compound & symmetry & case & theory & E$_{form}$ [eV] \\
\hline
Ba$_{3}$NiO$_{4}$ & R$\bar{3}$, rhombohedral & neutral vacant O site (Va$_{\mathrm{O}}$), O-rich & ML-DFT-r2SCAN & 4.02 \\
In3AlN4 & Cm & neutral Al vacancy, Al-rich & ML-DFT-r2SCAN & 8.07 \\
Pt$_{2}$CS & P6$_{3}$/mmc, hexagonal & neutral vacant Pt site (Va$_{\mathrm{Pt}}$), Pt-rich & ML-DFT-r2SCAN & 0.58 \\
Y$_{12}$Ta$_{12}$ZnNi$_{3}$ & I$\bar{4}$2d, tetragonal & neutral vacant Ta site (Va$_{\mathrm{Ta}}$), Ta-rich & ML-DFT-r2SCAN & 1.62 \\
Sm$_{2}$WO$_{6}$ & C2/c, monoclinic & neutral vacant W site (Va$_{\mathrm{W}}$), W-rich & ML-DFT-r2SCAN & 14.03 \\
MgZnTe$_{2}$ & I$\bar{4}$2d, tetragonal & neutral vacant Mg site (Va$_{\mathrm{Mg}}$), Mg-rich & ML-r²SCAN+rVV10 & 4.06 \\
ZnIn$_{2}$SnSb$_{4}$ & I$\bar{4}$2m, tetragonal & neutral vacant Zn site (Va$_{\mathrm{Zn}}$), Zn-rich & ML-r²SCAN+rVV10 & 1.47 \\
Ni3Fe4(AsO4)6 & P-1 & neutral O vacancy, O-rich & ML-r²SCAN+U & 2.27 \\